Properties predicted by machine learning for possibly hypothetical materials (not calculations):

1. lead copper oxide PbCu2O3 in C2/c, no. 15, O vacancy hopping, ion charge: -2, path: the easiest: ML-r²SCAN+U on a learned potential's paths migration barrier E_m 0.69 eV
2. Fe (110) on Al-terminated Ti3AlC2 (0001) (312 MAX type): ML-r²SCAN+rVV10 (remark: this method failed a lab check) work of interfacial separation per unit area 3.89 J/m²
3. ordered HgSe0.8S0.2 in R3m, no. 160: ML-r²SCAN formation energy -0.23 eV per atom
4. C6H5N2NaO6 in P-1, no. 2: ML-r²SCAN+rVV10 formation energy -0.59 eV per atom
5. Ca3IrGe3 in Cmcm: ML-r²SCAN G 41.7 GPa
6. Pm-3m Ni3Ge(111) on I4/mcm Nb5Si3(101): ML-r²SCAN+rVV10 (remark: this method failed a lab check) interface separation energy 4.09 J/m²
7. Nb5Te4 in I4/m: ML-r²SCAN, from the Fermi surface mean free-carrier plasma frequency ω_pl 2.70 eV
8. TiN (110)/PtSe2 monolayer junction: ML-r²SCAN+rVV10 rigid work of separation 1.72 J/m²
9. Ni3SrCa2Te2O12 in R3m, no. 160: ML-r²SCAN m_e* 0.43 m_0
10. LaPtGa3 intermetallic in I4mm, no. 107: ML-r²SCAN estimated band gap 0.00 eV
11. Au3Zn on ZnO(000-1): ML-r²SCAN with HSE06 band edges (remark: this method failed a lab check) Schottky barrier to the conduction band 0.36 eV
12. strontium magnesium titanium nitride SrMg3TiN4 in I41/a, no. 88, vanadium dopant on a Mg site: ML-r²SCAN with HSE06 band edges (remark: further charges may be stable) (0/+) defect level above the top of the valence band 2.86 eV